# A fitted model's guesses for possibly hypothetical materials (not first-principles results)

1. Ba3Ag2Sn (space group Immm), Ba migration by the vacancy mechanism, path: the easiest: ML-r2SCAN on a learned potential's paths diffusion barrier 0.49 eV
2. Mg$_2$Fe$_2$Ag$_3$Ge$_4$ (space group P6$_3$mc), iron vacancy ($\mathrm{V_{Fe}}$) diffusion, path: the easiest: ML-r2SCAN on a learned potential's paths diffusion barrier 1.15 eV